Output of a DFT surrogate for possibly hypothetical materials

At the ML-r2SCAN+rVV10 level, Cu(111) deposited on ZrO₂(001) (tetragonal zirconia structure) (remark: this method failed a lab check) shows a work of separation of 0.88 J m-2.

At the ML-DFT-PBEsol level, HfTaWSi₂ in P4/mbm, no. 127 shows an enthalpy of formation of -0.57 eV atom⁻¹.

According to ML-DFT-r2SCAN, crystalline Mo₃YN₄/HfO₂ (remark: a learned potential made the glass; this method failed a lab check) has an effective work function of 3.67 eV.

At the ML-r2SCAN+D3 level, a-Sb₀.₁₈Se₀.₇₇S₀.₀₅ (remark: a learned potential made the glass) shows an energy of formation (E_form) of 0.00 eV atom⁻¹.

At the ML-r2SCAN+rVV10 level, amorphous Si72In22Bi6 oxide (remark: a learned potential made the glass) shows a density of 3.48 g cm⁻³.

At the ML-DFT-r2SCAN level, IrPd₃ in I4/m, no. 87 shows a shear modulus of 75 GPa.

According to ML-r2SCAN+rVV10, tetragonal Ti₅Te₄(110) grown on orthorhombic Sr₂Ta₂O₇(010) (remark: this method failed a lab check) has a work of separation of 0.71 J m-2.

According to ML-DFT-r2SCAN, BaIr₂O₅ in P2₁/c, no. 14 (remark: without LO-TO splitting) has a highest Γ-point phonon frequency of 695 cm^-1.

At the ML-HSE06 + spin-orbit coupling level, In0.8125Ga0.1875P/In0.25Al0.75As on InP(001) (remark: this method failed a lab check) shows a valence band offset Ev(In₀.₈₁₂₅Ga₀.₁₈₇₅P) − Ev(In₀.₂₅Al₀.₇₅As) of -0.07 eV.

At the ML-DFT-HSE06 level, ZnCr₂Se₄ in P4₂/nmc, no. 137 shows a high-frequency relative permittivity of 8.9.

At the ML-DFT-r2SCAN level, Sr₃CoNbN₄ in P2₁/c, no. 14 shows an enthalpy of formation of -0.97 eV atom⁻¹.

At the ML-DFT-r2SCAN level, MnFeGa in P6₃/mmc, no. 194 shows a plasma energy ħω_p of 5.28 eV.